Estimates, from a fitted model

Columns: ML-estimated Debye temperature [K]; ML-estimated heat of formation [eV/atom]; ML-estimated melting point [K]; ML-estimated highest Γ-point phonon frequency [cm⁻¹]; ML-estimated volume per atom [Å³ per atom]
SrAg3Sn6 189 -0.23 800 173 24.9
hexagonal HfCu2 [#194] 287 -0.18 1400 215 14.96
Zr6PdSb2 299 -0.74 2100 228 21.8
monoclinic K3Nb2AgSe12 [#14] 165 -0.76 900 315 28.1
Sr2MgSe3 266 -2.04 1800 238 27.2
orthorhombic Pd0.99Sn0.01S2 [#61] 252 -0.27 1000 473 19.10
La12Ce 138 -0.04 1100 132 37.4
Co3SnO 294 -0.49 1400 442 12.03
PtLiSe2 202 -0.70 1100 290 19.34
NdFe4Au 284 -0.15 1500 285 16.02
CaCd2HgSe4 176 -0.92 1200 228 27.4
B3Ge 797 -0.03 1600 1032 10.70
Ca0.8Sr0.2Cu2As2 267 -0.59 1300 220 18.09
CoPbHo 225 -0.40 1400 203 20.8
Lu1.3Hf0.7CoGa8 306 -0.44 1300 280 16.99
CsAlSn 190 -0.28 960 295 36.6
NbErS 291 -1.30 2100 332 19.32
HfVTi 212 -0.04 1700 274 18.06
Sr2CuTe0.1Mo0.9O6 [I4/m] 378 -2.38 1800 819 12.35
As4Pr2Ru3 305 -0.89 1700 267 18.81
Sn2Ho2FeS4 240 -1.34 1400 331 22.0
Ga2O5Sr2 407 -2.70 1900 762 14.23
Dy2BaAl2O7 515 -3.66 2100 756 12.15
Fe0.47Ni0.53 434 -0.06 1700 276 11.46
SrGe12N4 330 -0.09 1000 567 18.29
Sr2Fe3(AsO)2 287 -1.42 1600 471 16.65
YNi2B2O 521 -1.20 1900 807 10.77
La0.94Y0.06Cu0.4Te2 213 -1.37 1500 181 29.7
AgAs5 220 0.04 750 270 22.8
SrMoS3 300 -1.44 1500 428 21.2
Nb0.9Ru1.1 334 -0.21 1900 262 15.62
tetragonal Mn2.1285Cr0.0215Ir5Ga2 [#127] 275 -0.40 1700 260 14.04